Compound  Space group  Case  Theory  Result
tetragonal GaIn3Be4B4S16  P-4  -  ML-r2SCAN  E-modulus 106 GPa
monoclinic Ga2V8P  C2/m  -  ML-r2SCAN  electronic density of states N(E_F) with SO coupling 0.65 per eV per atom
Y6MgCdInBiS14  Cc  at 300 K  ML-r2SCAN  90% thermal conductivity accumulation frequency 114 cm-1
tetragonal SnAl12Ti3  P4/mmm  -  ML-r2SCAN  smallest principal plasma frequency 3.33 eV
monoclinic CH10F3MnNO2  P21/c  -  ML-r2SCAN+U+rVV10  speed of sound (longitudinal) 4.90 km s⁻¹
tetragonal In8FeMg5  I-4  -  ML-r2SCAN  α_s (opaque sample) 21.5 %
monoclinic GaNb2Ca8  C2/m  -  ML-r2SCAN  ρλ 40.6 ×10⁻¹⁶ Ω m²
orthorhombic Au3InY2  Cmmm  -  ML-r2SCAN  reflectance at the dip 44.5 %